Predictions of a model fitted to DFT for possibly hypothetical materials (not calculations)

ML-r²SCAN predicts that Nb6MnCo (space group P4/mmm, #123) has a B/G of 2.91.
ML-r²SCAN predicts that Sr2MgCu6 (space group P6/mmm, #191) has a B/G of 2.41.
ML-r²SCAN gives FeBiS (space group Pca21, #29) a B/G of 1.66.
ML-r²SCAN+rVV10 gives N10H10In2 (space group P2/c, #13) a B/G of 2.55.
ML-r²SCAN+rVV10 gives Sr4Ca8Br6Cl12O3 (space group P63mc, #186) a B/G of 2.33.
ML-r²SCAN predicts that UZr4In5 (space group P4/mmm, #123) has a B/G of 1.83.
ML-r²SCAN gives MgAgGa3 (space group I-4m2, #119) a B/G of 3.12.
ML-r²SCAN+U predicts that CaMnP2O7 (space group P-1) has a B/G of 2.01.
ML-r²SCAN predicts that Sc2MnGeC (space group P4/mmm, #123) has a B/G of 1.30.
ML-r²SCAN predicts that Ca3Pd4Sb4 (space group Immm) has a B/G of 2.64.
ML-r²SCAN+rVV10 gives K5Ti2F12 (space group P1) a B/G of 2.21.
ML-r²SCAN predicts that Y3Sc(OH)12 (space group P321) has a B/G of 2.23.
ML-r²SCAN predicts that Sc6RhGa5 (space group P21/c) has a B/G of 2.20.
ML-r²SCAN predicts that MgBeO2 (space group I-42d, #122) has a B/G of 2.03.
ML-r²SCAN+U predicts that Cr2SnPtO8 (space group C2/m) has a B/G of 2.16.
ML-r²SCAN predicts that SrCaMgSi2O7 (space group C2/c, #15) has a B/G of 1.89.
ML-r²SCAN gives Li2RuO3 (space group C2/m, #12) a B/G of 1.62.
ML-r²SCAN+rVV10 predicts that ScZrTe4 (space group P2/m, #10) has a B/G of 2.18.
ML-r²SCAN predicts that Ta2Si2Bi4O15 (space group P21/c, #14) has a B/G of 1.50.
ML-r²SCAN+rVV10 predicts that Cu3ZrTe4 (space group P-43m) has a B/G of 2.05.
ML-r²SCAN gives Al3Tl2In2P2Pd3 (space group P-3m1, #164) a B/G of 2.87.
ML-r²SCAN+rVV10 predicts that Si18H18Cl2N2O2 (space group P-1, #2) has a B/G of 2.00.
ML-r²SCAN predicts that Ti7Co2N5 (space group Pmc21, #26) has a B/G of 1.70.
ML-r²SCAN gives BaLiCo4H4 (space group P-3m1, #164) a B/G of 1.82.